Ir(001) on ZnF2(100) (rutile structure); ML-r²SCAN+rVV10 with HSE06 band edges; Schottky barrier to the conduction band 2.39 eV
Nb(110) on Mg2SiO4(100) (olivine structure); ML-r²SCAN+rVV10 with HSE06 band edges; Schottky barrier to the conduction band 2.42 eV
Cd₄Ge₂O₇(O₃) in Imm2, No. 44, (130) face; ML-r2SCAN; surface formation energy 0.72 J m⁻²
SrMgTl in Pnma, No. 62, (100) face; ML-r2SCAN; surface formation energy 0.68 J m⁻²
La₁₉.₃Si₁₄.₁Al₃.₇O₆₂.₈ glass; ML-HSE06 (remark: a learned potential made the glass); estimated gap with tail states 5.61 eV
Mg₂AsN₃ in Cmc2₁, No. 36, (510) face, from the bulk band edges; ML-HSE06; valence band maximum below the vacuum level 6.06 eV
RbNa2GaO3 in Pmmn, interstitial Ga; ML-HSE06 (remark: further charges may be stable); transition level ε(+1/0) measured from the VBM 3.87 eV
PbSn₀.₇₅Hf₀.₂₅O₃/BaZrO₃ heterojunction on LaInO₃(001); an ML model of a dielectric-dependent hybrid+SOC (remark: this method failed a lab check); ΔEc (BaZrO₃ relative to PbHf₀.₂₅Sn₀.₇₅O₃) 1.00 eV